formula & theory & remark & unrelaxed work of separation [J/m²] \\
\hline
crystalline ScLu on a HfO2 substrate & ML-r2SCAN & a learned potential made the glass & 4.58 \\
Ti3In on a ZrO2 substrate & ML-r2SCAN & a learned potential made the glass & 3.35 \\
Ta3Bi on a ZrO2 substrate & ML-r2SCAN & a learned potential made the glass & 0.85 \\
crystalline PtN on an Al2O3 substrate, with 2 O/nm² at the interface & ML-r2SCAN & a learned potential made the glass & 2.01 \\
Nb3Ni on a HfO2 substrate & ML-r2SCAN & a learned potential made the glass & 2.97 \\
TiSi3 on a ZrO2 substrate & ML-r2SCAN & a learned potential made the glass & 1.84 \\
largely disordered Cd3Al on a ZrO2 substrate & ML-r2SCAN & a learned potential made the glass & 1.29 \\
crystalline W3Lu on a HfO2 substrate & ML-r2SCAN & a learned potential made the glass & 3.79 \\
InSi3 on a ZrO2 substrate, with 2 O/nm² at the interface & ML-r2SCAN & a learned potential made the glass & 2.49 \\
crystalline YNbC2 on a HfO2 substrate, with 4.5 O/nm² at the interface & ML-r2SCAN & a learned potential made the glass & 3.34 \\
largely disordered HfAl on a ZrO2 substrate, with 2 O/nm² at the interface & ML-r2SCAN & a learned potential made the glass & 3.84 \\
largely disordered Re3Ca on an Al2O3 substrate & ML-r2SCAN & a learned potential made the glass & 3.71 \\